Al–Ti–Ta–Sc–O glass (19.7 at.% Al, 8.3 at.% Ti, 6.1 at.% Ta, 1.8 at.% Sc and 64.1 at.% O) | ML-r2SCAN with HSE06's shift (remark: a learned potential made the glass; this method failed a lab check) | estimated Tauc gap energy E_T 4.4 eV
GeTeSe glass (atomic ratio Ge:Te:Se = 54:14:32) | ML-r2SCAN with HSE06's shift (remark: a learned potential made the glass; this method failed a lab check) | estimated Tauc gap energy E_T 0.5 eV
AlInS glass (atomic ratio Al:In:S = 36:12:52) | ML-r2SCAN with HSE06's shift (remark: a learned potential made the glass; this method failed a lab check) | estimated Tauc gap energy E_T 2.7 eV
amorphous Si33Al30Fe23B14 oxide | ML-r2SCAN with HSE06's shift (remark: a learned potential made the glass; this method failed a lab check) | estimated Tauc gap energy E_T 4.5 eV
amorphous La70Bi26Ir4 oxide | ML-r2SCAN with HSE06's shift (remark: a learned potential made the glass; this method failed a lab check) | estimated Tauc gap energy E_T 3.4 eV
W–Si–Mg–O glass (13.3 at.% W, 13 at.% Si, 3.9 at.% Mg and 69.8 at.% O) | ML-r2SCAN with HSE06's shift (remark: a learned potential made the glass; this method failed a lab check) | estimated Tauc gap energy E_T 4.4 eV
Ta–Ge–Hf–O glass (14.5 at.% Ta, 12.4 at.% Ge, 4 at.% Hf and 69.1 at.% O) | ML-r2SCAN with HSE06's shift (remark: a learned potential made the glass; this method failed a lab check) | estimated Tauc gap energy E_T 5.0 eV
AsSe glass (atomic ratio As:Se = 15:85) | ML-r2SCAN with HSE06's shift (remark: a learned potential made the glass; this method failed a lab check) | estimated Tauc gap energy E_T 1.5 eV
Al–La–Hf–Zr–O glass (15.9 at.% Al, 11.4 at.% La, 8 at.% Hf, 2.7 at.% Zr and 62.1 at.% O) | ML-r2SCAN with HSE06's shift (remark: a learned potential made the glass; this method failed a lab check) | estimated Tauc gap energy E_T 5.7 eV
amorphous Si57Sr20Y17La6 oxynitride with 50% N | ML-r2SCAN with HSE06's shift (remark: a learned potential made the glass; this method failed a lab check) | estimated Tauc gap energy E_T 4.3 eV
Zr–Si–Al–O glass (19.8 at.% Zr, 9.6 at.% Si, 4.8 at.% Al and 65.9 at.% O) | ML-r2SCAN with HSE06's shift (remark: a learned potential made the glass; this method failed a lab check) | estimated Tauc gap energy E_T 5.4 eV
amorphous Al83Sc17 oxynitride with 43% N | ML-r2SCAN with HSE06's shift (remark: a learned potential made the glass; this method failed a lab check) | estimated Tauc gap energy E_T 4.3 eV